compound & space group & theory & result \\
\hline
Ca4Cu3In16 & P4/mmm & ML-r2SCAN & imaginary part of the dielectric constant due to interband transitions at 2 eV 20.1 \\
RbGa3F8 & #10 & ML-r2SCAN+rVV10 & mean vibrational frequency 255 cm^-1 \\
Mn5Ag & #12 & ML-r2SCAN & maximum magnetic moment on an individual atom 4.0 μ_B \\
MoSbOF9 & #14 & ML-r2SCAN+rVV10 and r2SCAN & electron–LO-phonon coupling constant αe 16.5 \\